Surrogate-model predictions

ML-estimated DFT-HSE06 run on A-type lanthanum(III) oxide, pair made of Zn substituting for La and Zr substituting for La (ZnLa–ZrLa) (remark: shallow levels aren't counted) finished: E(2+/+) - E_VBM = 0.72 eV
estimated DFT-HSE06 run on gallium(III) arsenide, pair made of Al substituting for Ga and a Ga-on-As antisite defect (AlGa–GaAs) (remark: shallow levels aren't counted) finished: E(+/0) - E_VBM = 0.15 eV